Calculated results with some random noise added

compound, symmetry, case, method, remark, result
Si2N2O, Cmc21, F_O-V_N complex, approximate HSE06, F_O–v_N can rearrange into a lower defect; at or just beyond a band edge in HSE06, E_C − ε(-2/-3) -0.3 eV
rutile (TiO2), -, Al_Ti-Nb_Ti pair, approximate HSE06, sensitive to the host's soft mode, 0/-1 level below the conduction band minimum 0.37 eV
corundum (Al2O3), -, missing O atom beside a C atom occupying an O site, approximate HSE06, -, depth of the 0/-1 level below the CBM 3.07 eV
HfZrO4, Pc, "substitutional Ta on the Hf site next to a single N atom replacing O, an ordered alloy", approximate HSE06, some electrons of N_O–Ta_Hf(-4) may be the host's own; some electrons of N_O–Ta_Hf(-5) may be the host's own; N_O–Ta_Hf(-5) may not be converged, depth of the -4/-5 level below the CBM 0.33 eV
monoclinic HfO2, -, nearest-neighbor pair of W at a Hf site and Lu substituting for Hf, approximate HSE06, -, depth of the 0/-1 level below the CBM 2.01 eV
bixbyite In2O3, Ia-3, complex of a C_O substitution and W in place of one In atom, approximate HSE06, the host may rearrange around C_O–W_In(+8); C_O–W_In(+8) may not be converged; C_O–W_In(+7) has rearranged away from the named sites; the host may rearrange around C_O–W_In(+7); C_O–W_In(+7) may not be converged; a level of C_O–W_In may be missing, +8/+7 thermodynamic level below the CBM 2.5 eV
β-Ga2O3, -, substitutional Ti on the Ga site and one Be atom in place of a host Ga atom on neighbouring sites, approximate HSE06, the host may rearrange around Be_Ga–Ti_Ga(+2), transition level below conduction band (+2/+1) 3.76 eV
4H-SiC, -, complex of substitutional boron on the silicon sublattice and a carbon atom at an interstitial site, approximate HSE06, -, E_C − ε(+1/0) 0.72 eV
BN, F-43m, complex of an O atom occupying a N site and the N vacancy, approximate HSE06, O_N–v_N(-2) can rearrange into a lower defect; O_N–v_N(-2) has rearranged away from the named sites; O_N–v_N can rearrange into a lower defect; at or just beyond a band edge in HSE06, 0/-2 transition level relative to the CBM (downward) 0.14 eV
cubic ZnS, -, Zn monovacancy as a nearest neighbour of one H atom in an interstitial position, approximate HSE06, the host may rearrange around v_Zn–H_i(+1), E_C − ε(+1/-1) 2.26 eV
InGaZnO4, P2/m, "single Zn vacancy and an interstitial H atom side by side, an ordered alloy", approximate HSE06, the host may rearrange around v_Zn–H_i(+1), +1/-1 thermodynamic level below the CBM 2.51 eV